Machine-learned estimates follow: all values approximate what the named method would give, and none is a calculation or measurement. Some random noise has been added.

Turning to Cu(111) deposited over a sheet density of 9.7e14 H atoms per cm² on Fe2P-type Pd2Si(0001) (remark: this method has passed no lab check, and failed one on pairs that react), the estimated r2SCAN+rVV10 relaxed adhesion energy (work per area to split the interface, minimized over which surface keeps the impurity) amounts to about 2.14 J/m².
For PtSi(011) (MnP structure) coated with Rh(111), with H impurities at 1.2e15 cm⁻² at the boundary (remark: this method has passed no lab check, and failed one on pairs that react), the estimated r2SCAN+rVV10 work of separation after relaxation is about 2.3 J/m2.
For Pt(001) in contact with Li-ended LiAlO2(101) (γ-LiAlO2 structure) across an interface containing N at an areal density of 2.4 nm^-2 (remark: this method failed a lab check: a work of adhesion's change between two substrates), we find the estimated r2SCAN+rVV10 film-substrate work of separation (including relaxation, with the impurity remaining on the surface where it is more stable) to be 0.98 J/m2.
Here the relaxed separation work for Ag(111) bonded to rock salt-type SrO(001) with H at 9.8 atoms per nm² in between (remark: this method failed a lab check: a work of adhesion's change between two substrates) is given by estimated r2SCAN+rVV10 as 1.0 J/m2.
Result for the Cd(0001)/B-ended ZrB2(0001) (aluminium diboride structure) interface after the addition of F at a coverage of 0.92 ML (remark: not checked against measurements), estimated r2SCAN level, relaxed work of separation (impurity left on the energetically preferred surface): 0.9 J/m².
We consider the interface between Pt(111) and wurtzite-type ZnO(10-10) containing a sheet density of 2.0e14 B atoms per cm² (remark: this method failed a lab check: a work of adhesion's change between two substrates), for which the estimated r2SCAN+rVV10 relaxed separation work (lower of the values for leaving the impurity on the film or on the substrate) is 2.3 J/m².
Property: work of separation after relaxation; system: the Al(111)/MoSi2(101) (molybdenum disilicide structure) interface after the addition of 0.50 ML of H (remark: not checked against measurements); estimated r2SCAN value: 1.0 J/m².
If you need the interfacial work of separation (both surfaces relaxed, impurity retained by the one that binds it more strongly) for the interface between Co(0001) and fluorite-type CaF2(111) containing F at an areal density of 9.2 nm^-2 (remark: not checked against measurements), estimated r2SCAN gives 0.3 J/m2.
If estimated r2SCAN is used for an interface holding B at an areal density of 2.4 nm^-2 between Ca(001) and ScB2(10-11) (aluminium diboride structure) (remark: not checked against measurements), the resulting work of separation after relaxation is 1.6 J/m2.
Turning to a film of In(101) on ZrC(001) (rock salt structure) with F impurities at 6.3e14 cm⁻² at the interface (remark: this method has passed no lab check, and failed one on pairs that react), the estimated r2SCAN+rVV10 film-substrate work of separation (including relaxation, with the impurity remaining on the surface where it is more stable) amounts to about 1.7 J/m2.
The relaxed adhesion energy (work per area to split the interface, minimized over which surface keeps the impurity) obtained with estimated r2SCAN for Ir(001) on rutile-type TiO2(100) with 4.9e14 atoms/cm² of C trapped beneath the film (remark: not checked against measurements) is 0.05 J/m².
